Approximate values from a learned model for possibly hypothetical materials (not first-principles results).

formula  space group  functional  remark  result
intermetallic TaAgGa₄  Immm  ML-r²SCAN  -  volume 17.0 Å³/atom
intermetallic Sr₃Ca₂Sn₉  Immm  ML-r²SCAN  -  lowest plasmon 12.0 eV
SrLaV2  Amm2  ML-r²SCAN  -  Poisson ratio 0.290
lithium copper uranium telluride (Li₂Cu₂UTe₄)  C2/m  ML-HSE  -  predicted least direct gap 0.99 eV
terbium gallium germanide (TbGa₅Ge)  P4/mmm  ML-r²SCAN  -  highest plasma frequency 7.06 eV
K₂SeO₃  P3̄m1  ML-r2SCAN shifted to the HSE06 gap  -  efficiency of an ideal solar cell 0.5 μm thick by direct absorption 0.0 %
Rb2CdGeSe4  I-42m  ML-r2SCAN+rVV10 and r2SCAN  -  size of hydrostatic d 0.15 pC/N
strontium neodymium zirconium nitride (SrNd₂ZrN₄)  Fmm2  ML-r²SCAN  -  volume 16.5 Å³/atom
CoPt(001)/Cu(110) stack, lattice match 4  -  ML-r2SCAN+rVV10  -  contact potential 0.22 eV
NbP(103) contact on trigonal BaI₂(0001), lattice match 2  -  ML-r2SCAN+rVV10 with HSE06 band edges  this method failed a lab check  hole barrier 2.10 eV
PoSe₂  C2/m  ML-r2SCAN + SOC  -  valence spin splitting coefficient α 0.0000 eV Å
rubidium lithium titanium sulfide (RbLiTiS₃)  C2/c  ML-r2SCAN+rVV10 shifted to the HSE06 gap  -  onset of direct absorption at 10 per μm 2.51 eV